Learned estimates of DFT results for real and hypothetical materials (not calculations):

## K2PdSe16 (space group P-4b2), temperature: 300
ML-r2SCAN+rVV10 results
isotropic average of the lattice thermal conductivity tensor at 300 K without isotopic disorder (phonon Boltzmann equation, r2SCAN meta-GGA): 0.298 W/m-K

## crystalline Hf3TaC4 gate on a-HfO2
ML-DFT (r2SCAN) results
remark: a learned potential made the glass
ideal work of separation with unrelaxed surfaces: 1.99 J m-2